Rough figures, taken from calculations and perturbed at random

approximate HSE06 run on diamond cubic Si (space group Fd-3m), complex of an Al atom occupying a Si site and a Ni interstitial finished: binding energy (positive if they attract) (Al_Si(-1) + Ni_i(0) → Al_Si–Ni_i(-1)) = 0.01 eV
approximate HSE06 run on bixbyite In2O3, nearest-neighbour configuration of the F_O substitutional defect and C on the O sublattice (remark: the host may rearrange around C_O–F_O(+5); C_O–F_O(+5) may not be converged; C_O(+6) may not be converged) finished: binding energy (positive if they attract) (Fermi level at mid-gap) = -1.39 eV
approximate HSE06 run on monoclinic HfO2 (space group P21/c), single Li interstitial and S at a site normally held by O on neighbouring sites (remark: S_O–Li_i(+5) may not be converged; a level of S_O–Li_i may be missing) finished: binding energy of the +5 complex = -0.13 eV
approximate HSE06 run on wurtzite GaN, B substituting for Ga directly beside a single Ca atom replacing Ga finished: binding energy (positive if they attract) (B_Ga(+1) + Ca_Ga(0) → B_Ga–Ca_Ga(+1)) = 0.6 eV